Machine-learning estimates, not calculations

formula  theory  remark  work of separation per unit area [J/m^2]
tetragonal titanium aluminide (110)/tetragonal digallium pentatelluride (101)  ML-estimated r2SCAN+rVV10  this method failed a lab check: work of separation  1.8